Machine-learning estimates, not calculations

{"formula": "TiO(201) on top of SrMg2As2(10-11)", "xc": "estimated r²SCAN+rVV10", "remark": "this method failed a lab check: work of separation", "interfacial work of separation [J/m2]": 1.43}
{"formula": "Im-3m W(100) on P63/mmc Mo2GaC(10-10)", "xc": "estimated r²SCAN+rVV10", "interfacial work of separation [J/m2]": 4.23}
{"formula": "I4/mcm Ta2Si(211) on I4/mmm Pt2Si(101)", "xc": "estimated r²SCAN+rVV10", "interfacial work of separation [J/m2]": 3.53}
{"formula": "Bi2MgO6(100) on top of Li2ZrF6(10-10)", "xc": "estimated r²SCAN+rVV10", "interfacial work of separation [J/m2]": 0.58}
{"formula": "Pmmn TaNi3(001) on Pm-3n W(110)", "xc": "estimated r²SCAN+rVV10", "interfacial work of separation [J/m2]": 5.03}
{"formula": "V3Ge(111) on top of PtSe2(0001)", "xc": "estimated r²SCAN+rVV10", "interfacial work of separation [J/m2]": 2.62}
{"formula": "Pnnm RuSb2(110) on F-43m GaP(110)", "xc": "estimated r²SCAN+rVV10", "interfacial work of separation [J/m2]": 0.78}
{"formula": "BaSe(100) on top of BP(111)A", "xc": "estimated r²SCAN+rVV10", "interfacial work of separation [J/m2]": 0.67}
{"formula": "IrGe4(0001) on top of 6H SiC(0001)B", "xc": "estimated r²SCAN+rVV10", "remark": "this method failed a lab check: work of separation", "interfacial work of separation [J/m2]": 2.99}
{"formula": "P-62m Pd2Si(10-10) on Pm-3m BaMoO3(110)", "xc": "estimated r²SCAN+rVV10", "interfacial work of separation [J/m2]": 1.3}
{"formula": "trigonal GeO2(10-11) on top of LiI(110)", "xc": "estimated r²SCAN+rVV10", "interfacial work of separation [J/m2]": 0.9}
{"formula": "CuAu(101) on top of cubic CdSe(100)", "xc": "estimated r²SCAN+rVV10", "remark": "this method failed a lab check: work of separation", "interfacial work of separation [J/m2]": 0.96}